Machine-learning estimates, not calculations

formula; symmetry; system; functional; remark; result
Hf0.5Zr0.5O2 in hafnia's polar orthorhombic form, with Hf and Zr in alternate (001) planes; -; tantalum on the hafnium site beside carbon substituting for zirconium; ML-estimated HSE06; shallow levels aren't counted; transition level above valence band (-4/-5) 5.28 eV
monoclinic HfO2; -; Nb atom occupying a Hf site paired with a Cu atom at an interstitial site; ML-predicted HSE06; shallow levels aren't counted; +3/+2 thermodynamic level (from VBM) 2.08 eV
4H-SiC; P63mc; P_C-Ru_Si complex; surrogate HSE06; shallow levels aren't counted; ε(+1/0) above the valence band maximum 1.7 eV
theta-Al2O3; C2/m; H_i defect with Sn occupying one Al site as its nearest neighbour; ML-HSE06; shallow levels aren't counted; transition level above valence band (0/-2) 5.95 eV